Values estimated by a neural network for materials that may not exist:

## K2MoO3(C2O4)·H2O in P21/c
ML-r²SCAN+U and HSE06 results
static k value: 6.21

## TcSr2O4 in I4/mmm
ML-r²SCAN+U and HSE06 results
static k value: 19.5